Estimates, from a fitted model

For each compound: ML-estimated thermal expansion coefficient [×10⁻⁶ K⁻¹]; ML-estimated volume per atom [Å³]
Sb0.97As0.03 | 13.0, 30.1
K7O | 55.6, 58.1
SrMgSi (Pnma) | 15.4, 25.4
TbPtSb2 | 12.9, 23.1
Bi4Er2O9 | 10.4, 15.75
C4GaMn6Si | 11.8, 10.44
Al0.955Pd0.045 | 19.0, 16.79
Ca2O7W2 | 10.2, 12.44
Br3Sc | 23.6, 30.5
CdGa2GeSe6 | 9.1, 25.5
PtB2 | 6.9, 9.63
F6Se | 35.3, 14.77
GaNaSe2 (#33) | 16.9, 25.6
AgIn5O8 (#227) | 8.0, 13.40
Ga2Si | 13.6, 19.26
KNa0.9Rb0.1Te | 32.9, 35.1